Formula & Space group & Functional & Remark & Result \\
\hline
Fm-3m Yb(110) on Cm ScAl3N4(010) [wurtzite (11-20)] & - & ML-r2SCAN+rVV10 & this method failed a lab check & work of separation 1.74 J/m² \\
Bi$_{3}$O$_{14}$Sr$_{2}$V$_{3}$ & P1, #1 & ML-r²SCAN & - & static dielectric constant 23.8 \\